Machine-learning estimates, not calculations

P-62m TaN(11-20) on Pm-3m TmIn3(100) by ML-estimated r2SCAN+rVV10 => interface separation energy 2.16 J m-2